Output of a DFT surrogate for possibly hypothetical materials.

We ran ML-r2SCAN on Pr3YHg3PdO10 (C222_1) and found that its αV/3 at room temperature is 6.9 ppm/°C.

We ran ML-r²SCAN, quasi-harmonic to first order on TiZr2N4 (Fd-3m) and found that its mean linear thermal expansion coefficient at room temperature from r2SCAN is 6.7 ppm/°C.

When Mn10CoO16 (Pmma) is calculated with ML-r²SCAN, quasi-harmonic to first order, the mean linear thermal expansion coefficient at room temperature from r2SCAN is 7.1 ppm/°C.

When LiYO2 (R-3m) is calculated with ML-r2SCAN, the αV/3 at room temperature is 18.2 ppm/°C.

When NbCu2 (Fd-3m) is calculated with ML-r2SCAN, the αV/3 at room temperature is 9.7 ppm/°C.

We ran ML-r²SCAN, quasi-harmonic to first order on ZnPd4 (P-62m) and found that its mean linear thermal expansion coefficient at room temperature from r2SCAN is 13.6 ppm/°C.

When Sr2CN (P6_3/mmc) is calculated with ML-r²SCAN, quasi-harmonic to first order, the mean linear thermal expansion coefficient at room temperature from r2SCAN is 16.6 ppm/°C.

We ran ML-r²SCAN+rVV10, quasi-harmonic to first order on Ta2Cu2CaSb (I-42d) and found that its mean linear thermal expansion coefficient at room temperature from r2SCAN is 10.0 ppm/°C.